These calculated values have been blurred a little, so none is exact

compound & case & functional & ε(+1/0) measured down from the conduction band edge [eV] \\
\hline
α-quartz SiO2 & Al on Si's site next to interstitial Cu & approximate HSE06 & 4.5 \\